formula & symmetry & case & method & IP [eV] \\
\hline
Ag2MgBr4 & #121 & (101) surface plane, from the bulk band edges & ML-r2SCAN+rVV10 & 6.8 \\
KNiF5 & #19 & (001) surface plane, from the bulk band edges & ML-r2SCAN & 9.1 \\